Surrogate-model predictions

Formula, Space group, Case, Functional, Remark, Result
"crystalline InGaZnO4, with Ga and Zn ordered in rows", -, complex of P at a site normally held by In and a single Y atom replacing In at nearest-neighbour separation, estimated HSE06, shallow levels aren't counted, energy of the +2/0 transition above the valence band top 2.78 eV
cubic Sc2O3, Ia-3, first-neighbour pair formed by an extra Li atom between lattice sites and Hf substituting for Sc, ML-HSE06, shallow levels aren't counted, (0/-1) level measured from the valence band maximum 5.66 eV
diamond cubic Si, Fd-3m, Bi_Si-K_i pair, estimated HSE06, shallow levels aren't counted, +2/0 ionization level above the VBM 0.91 eV
bixbyite In2O3, Ia-3, nearest-neighbour configuration of Ag on the In sublattice and the Li_In substitutional defect, estimated HSE06, shallow levels aren't counted, -3/-4 ionization level above the VBM 2.53 eV
zinc-blende GaAs, -, substitutional Zn on the Ga site in the first coordination shell of Li at a site normally held by Ga, surrogate HSE06, shallow levels aren't counted, transition level above valence band (0/-1) 0.1 eV
2H-WSe2, -, vacant Se site and the Ge_W substitutional defect side by side, surrogate HSE06, shallow levels aren't counted, thermodynamic 0/-1 level above the valence band 0.27 eV
wurtzite GaN, P63mc, lanthanum atom occupying a gallium site paired with interstitial nitrogen, ML-estimated HSE06, shallow levels aren't counted, position of the 0/-1 level above the VBM 2.48 eV
monoclinic ZrO2, -, La on Zr's site next to a vacancy of Zr, ML-estimated HSE06, shallow levels aren't counted, energy of the -3/-5 transition above the valence band top 2.4 eV
α-quartz SiO2, P3221, "extra, interstitial potassium atom beside a copper atom at an interstitial site", estimated HSE06, shallow levels aren't counted, ε(0/-2) − E_V 7.54 eV
"Hf0.5Zr0.5O2 in hafnia's polar orthorhombic form, with Hf and Zr in alternate (001) planes", -, nearest-neighbor pair of Y replacing a Hf atom and substitutional Ca on the Zr sublattice, ML-HSE06, shallow levels aren't counted, transition level above valence band (-1/-3) 1.43 eV
C, Fd-3m, Si_C substitution beside Re substituting for C, ML-predicted HSE06, shallow levels aren't counted, E(+3/+2) − E_VBM 1.23 eV
germanium, -, nearest-neighbour pair of Cu at an interstitial site and an extra Cl atom between lattice sites, estimated HSE06, shallow levels aren't counted, position of the +1/0 level above the VBM 0.55 eV
α-Al2O3, -, nearest-neighbor pair of a Na_i interstitial and substitutional F on the O sublattice, ML-predicted HSE06, shallow levels aren't counted, transition level above valence band (+2/0) 6.62 eV
litharge-type SnO, -, F on O's site next to P on Sn's site, surrogate HSE06, shallow levels aren't counted, +2/0 thermodynamic level (from VBM) 0.27 eV
monoclinic HfO2, P21/c, substitutional Ni on the Hf site and a single B atom replacing Hf on neighbouring sites, surrogate HSE06, shallow levels aren't counted, ε(-3/-4) above the valence band maximum 5.19 eV
rhombohedral LaAlO3, -, sulfur substituting for oxygen next to a vacant lanthanum site, ML-HSE06, shallow levels aren't counted, transition level for -1/-3 relative to the VBM 2.32 eV
β-Si3N4, -, nearest-neighbor pair of a K atom at an interstitial site and a vacancy on the Si site, estimated HSE06, shallow levels aren't counted, transition level for 0/-1 relative to the VBM 1.03 eV
2H-MoS2, -, nearest-neighbor pair of a Mo_i interstitial and substitutional Re on the Mo sublattice, ML-HSE06, shallow levels aren't counted, transition level above valence band (+1/0) 1.29 eV
ceria (CeO2), Fm-3m, nearest-neighbor pair of titanium on the cerium site and an I_O substitution, surrogate HSE06, shallow levels aren't counted, energy of the +7/+5 transition above the valence band top 0.2 eV
wurtzite BeO, -, Zn on Be's site next to interstitial N, ML-estimated HSE06, shallow levels aren't counted, location of ε(0/-1) above the valence band edge 3.91 eV
rutile GeO2, -, N_O-Nb_Ge complex, ML-predicted HSE06, shallow levels aren't counted, "+6/+1 level, VBM-referenced 0.2 eV"
4H-SiC, -, S_C-S_C complex, ML-predicted HSE06, shallow levels aren't counted, ε(+2/+1) above the valence band maximum 2.72 eV
zinc-blende ZnTe, -, complex of a single Zn interstitial and As substituting for Zn at nearest-neighbour separation, estimated HSE06, shallow levels aren't counted, transition level above valence band (+3/+2) 0.19 eV
wurtzite ZnO, -, complex of Hf substituting for Zn and the Na_i defect at nearest-neighbour separation, ML-estimated HSE06, shallow levels aren't counted, thermodynamic charge transition level (+3/+2) from the valence band 2.51 eV